amorphous Mo53Sn39In8 oxide; ML-r2SCAN with HSE06's shift (remark: a learned potential made the glass; this method failed a lab check); predicted Tauc gap 3.74 eV
amorphous Ta58Ni16La14Bi12 oxide; ML-r2SCAN with HSE06's shift (remark: a learned potential made the glass; this method failed a lab check); predicted Tauc gap 4.45 eV
a-LaTaSiOx (La:Ta:Si = 56:23:21); ML-r2SCAN with HSE06's shift (remark: a learned potential made the glass; this method failed a lab check); predicted Tauc gap 5.33 eV
a-BInNbOx (B:In:Nb = 63:23:14); ML-r2SCAN with HSE06's shift (remark: a learned potential made the glass; this method failed a lab check); predicted Tauc gap 4.55 eV